Machine-learning estimates, not calculations

* orthorhombic Sn2S3(101) with a rhombohedral Sb(0001) overlayer: estimated r2SCAN+rVV10 (remark: this method failed a lab check: work of separation) ideal work of separation (W_sep) 0.24 J m-2
* tetragonal FeNi(100) with a hexagonal Tb(10-11) overlayer: estimated r2SCAN+rVV10 ideal work of separation (W_sep) 3.92 J m-2
* hexagonal Ti5Si3(0001) with a cubic Pd(111) overlayer: estimated r2SCAN+rVV10 ideal work of separation (W_sep) 4.73 J m-2
* tetragonal IrO2(100) with a monoclinic Ta6S(001) overlayer: estimated r2SCAN+rVV10 ideal work of separation (W_sep) 6.05 J m-2
* cubic ZrW2(111) with a cubic LaRh2(111) overlayer: estimated r2SCAN+rVV10 ideal work of separation (W_sep) 4.87 J m-2
* P-4m2 AlInP2(100) [zincblende (110)] on Fm-3m HgF2(100): estimated r2SCAN+rVV10 ideal work of separation (W_sep) 3.11 J m-2
* cubic TaIr3(110) with an orthorhombic PtSi(101) overlayer: estimated r2SCAN+rVV10 ideal work of separation (W_sep) 4.6 J m-2
* tetragonal AgAlTe2(101) with an orthorhombic BaAg2(011) overlayer: estimated r2SCAN+rVV10 (remark: this method failed a lab check: work of separation) ideal work of separation (W_sep) 0.92 J m-2
* hexagonal GaN(10-10) with a cubic DyH2(111) overlayer: estimated r2SCAN+rVV10 (remark: this method failed a lab check: work of separation) ideal work of separation (W_sep) 2 J m-2
* tetragonal CaGeN2(001) with a cubic LiF(100) overlayer: estimated r2SCAN+rVV10 ideal work of separation (W_sep) 0.66 J m-2
* cubic ZnAl2O4(100) with a tetragonal VNi3(001) overlayer: estimated r2SCAN+rVV10 (remark: this method failed a lab check: work of separation) ideal work of separation (W_sep) 3.01 J m-2
* Fd-3m TiW(110) [bcc (110)] on Fd-3m YIr2(110): estimated r2SCAN+rVV10 ideal work of separation (W_sep) 4.96 J m-2
* cubic FeNi3(111) with a cubic Ti3AlC(111) overlayer: estimated r2SCAN+rVV10 ideal work of separation (W_sep) 4.78 J m-2
* Pnnm NiSb2(101) on Cmmm Nb5B6(010): estimated r2SCAN+rVV10 ideal work of separation (W_sep) 2.99 J m-2
* P63/mmc Ti2GaC(0001) on P4/nmm BaHCl(001): estimated r2SCAN+rVV10 (remark: this method failed a lab check: work of separation) ideal work of separation (W_sep) 0.94 J m-2
* cubic V3Sb(110) with a trigonal Zr5Te6(11-20) overlayer: estimated r2SCAN+rVV10 ideal work of separation (W_sep) 3.27 J m-2